Calculated results with some random noise added

| Compound | Symmetry | Case | Theory | Remark | Result |
|---|---|---|---|---|---|
| θ-Al2O3 | C2/m | vacancy-F pair (VO–FO) | approximate hybrid DFT (HSE06) | - | E(+/0) - E_VBM 5.9 eV |
| β-Si3N4 | - | P-O pair (PSi–ON) | approximate hybrid DFT (HSE06) | the host may rearrange around O_N(-1) | pairing energy (O_N⁻ + P_Si⁺ -> (O_N–P_Si)⁰, positive if bound) 2.74 eV |
| wurtzite GaN | - | Br hopping between interstitial positions, charge state -1 | approximate hybrid DFT (HSE06) | - | 3D migration barrier 1.34 eV |
| baddeleyite-type HfO2 | - | Mg-C pair (MgHf–CO) | approximate hybrid DFT (HSE06) | - | E(2-/4-) - E_VBM 3.85 eV |